# Learned estimates of DFT results for known or invented materials (not simulated directly)

CuAs2F8 [C2/m] was studied in ML-r²SCAN+U, where its hole mass equals 6 m_e. La2YAgS5 [Cmc21] was studied in ML-r2SCAN meta-GGA, where its hole mass equals 0.8 m_e.